All results below come from a machine-learned surrogate that estimates what the named method would give; none is a calculation or measurement. Some random noise has been added.

For arsenic-site nitrogen paired with zinc at an interstitial site in gallium arsenide, we find the ML-predicted HSE06 complex binding energy (energy released on pairing) for neutral pair from neutral constituents to be 1.0 eV.
We report the ML-predicted HSE06 binding energy (positive if they attract) (between neutral defects) for a pair made of the Ni interstitial and the Ta interstitial in Ge as about 1.0 eV.
When titanium(0001)/rock salt-structured hafnium carbide (001) with 7.5e14 Cr atoms per square centimetre between film and substrate (remark: not checked against measurements) is treated with ML-predicted r2SCAN, the work of adhesion (energy per area to part the interface into relaxed surfaces, leaving the impurity where the energy is lower) is 4.2 J m-2.
In the ML-predicted r²SCAN+rVV10 description of the nickel monoaluminide (110)/Si-terminated 312 MAX-structured titanium silicon carbide (0001) junction incorporating C at 0.56 monolayer coverage (remark: this method has passed no lab check, and failed one on pairs that react), the relaxed work of separation (impurity left on the energetically preferred surface) is 1.49 J m-2.
Evaluating the association energy (neutral pair from neutral constituents, > 0 is attractive) for the Ba<sub>Zr</sub>–As<sub>Hf</sub> pair in ordered Hf<sub>0.5</sub>Zr<sub>0.5</sub>O<sub>2</sub> (Pc, alloy in an ordered configuration) with ML-predicted HSE06 gives 4.47 eV.
Turning to interstitial Cl at the silicon(001) face beneath a layer of YGa6 (relaxed from COD 1523759) (remark: an idealized interface), the ML-predicted r2SCAN interface segregation energy (referenced to the dopant inside the semiconductor, negative if the best interface site attracts it) amounts to -2.03 eV.
Modelling the magnesium(0001)-on-β-YF3-structured yttrium fluoride (010) interface carrying 7.2e14 atoms/cm² of Zr (remark: not checked against measurements) with ML-predicted r2SCAN, one finds that the separation energy per unit area (after relaxation, impurity kept on the side that minimizes the energy) is 0.79 J m-2.
For the interface segregation energy (referenced to the dopant inside the semiconductor, negative if the best interface site attracts it) for an interstitial W atom at the interface of silicon(001) with an overlayer of La5Si3 (relaxed from COD 1531377) (remark: an idealized interface), the ML-predicted r2SCAN value is about -1.8 eV.
For the gallium/silicon(001) heterointerface hosting substitutional In on the Si site (remark: an idealized interface), we find the ML-predicted r2SCAN dopant segregation energy (positive if the dopant prefers the semiconductor interior to every interface site) to be -1.4 eV.
Question: For a phosphorus–chromium defect pair (P(Hf)–Cr(i)) in o-hafnium(IV) oxide (Pca21, no. 29), what is the binding energy (positive if they attract) (between neutral defects) in ML-predicted HSE06? Answer: about 3.4 eV.
